ML-DFT (r2SCAN) predicts that tetragonal V2TiPt9 (P4/mmm, No. 123) has a magnetization of 0.21 T.
ML-r2SCAN + SOC gives triclinic LaAl2Se4I3Br (P-1, No. 2) a valence-band spin splitting Δ_v of 0.0 meV.